Compound; Space group; Functional; Remark; Result
single-layer MoSi2N4 on a tin(100) electrode; -; ML-r²SCAN+rVV10; -; unrelaxed work of separation W_sep 0.32 J/m²
Al-terminated aluminium diboride-structured aluminum diboride (0001)–CuZn(110) interface; -; ML-r²SCAN+rVV10; this method failed a lab check; reversible work per unit area to separate the interface into two free surfaces 2.50 J/m²
magnesium zirconate; R-3c; ML-DFT (r2SCAN); -; formation energy from the elements -3.34 eV per atom
trigonal Zr5Te6(11-20) on top of cubic Li2AgSb(100); -; ML-r²SCAN+rVV10 with HSE06 band edges; this method failed a lab check; n-type SBH 0.91 eV